Crystal	Symmetry	Theory	Lowest plasmon [eV]
Ga₅Sn₆	C2/m	ML-DFT (r2SCAN)	13.6
AgAl7	Fm-3m	ML-DFT (r2SCAN)	15.6
La2Ir3As4	Fmmm	ML-DFT (r2SCAN)	16.1
CaY₂Au₄In	R3̄m	ML-DFT (r2SCAN)	11.9
La₄CeBe₄Al₁₃	I4/mmm	ML-DFT (r2SCAN)	13.7
BaTi₄Ge₂	Cmmm	ML-DFT (r2SCAN)	13.5
Nb₄GaC₂	Cmcm	ML-DFT (r2SCAN)	21.2
Ti2AsPo2	R-3m	ML-r²SCAN+rVV10	17.5